{"compound": "Ir(001)/MgB-terminated MgB2(10−14) (aluminium diboride type) stack", "method": "ML-r²SCAN+rVV10", "interfacial separation [angstrom]": 1.52}
{"compound": "Zn(0001) on NaF(110) (rock salt structure)", "method": "ML-r²SCAN+rVV10", "interfacial separation [angstrom]": 2.60}
{"compound": "Ag(001) on B-ended ZrB2(0001) (aluminium diboride structure)", "method": "ML-r²SCAN+rVV10", "interfacial separation [angstrom]": 2.08}
{"compound": "NiAl(110)/KCl(001) (rock salt type) stack", "method": "ML-r²SCAN+rVV10", "interfacial separation [angstrom]": 3.32}